Estimated by a model fitted to DFT

According to ML-estimated r2SCAN+rVV10, rhombohedral MnTiO3 (10-14) with a spinel MgSc2S4 (110) overlayer has a work of separation per unit area of 1.13 J m-2. According to ML-estimated r2SCAN+rVV10, cubic VH2 (110) with an orthorhombic CaTi2O4 (010) overlayer has a work of separation per unit area of 2.42 J m-2. At the ML-estimated r2SCAN+rVV10 level, NaCl-type LuN (100) with a tetragonal Ba2OTe (001) overlayer shows a work of separation per unit area of 0.42 J m-2. According to ML-estimated r2SCAN+rVV10, tetragonal HgCdTe2 (100) [zincblende (110)] with a cubic ZnSe2 (110) overlayer has a work of separation per unit area of 0.79 J m-2.